Estimates for ideal, clean interfaces

Calculations on a Pm-3m ThRh3(111)/P63/mmc Zn(0001) stack with ML-predicted r²SCAN+rVV10 yield a work of separation of 2.8 J/m2.
Calculations on an Imma NiFe2O4(100) [spinel (110)]/Fm-3m NaF(100) stack with ML-predicted r²SCAN+rVV10 yield a work of separation of 0.6 J/m2.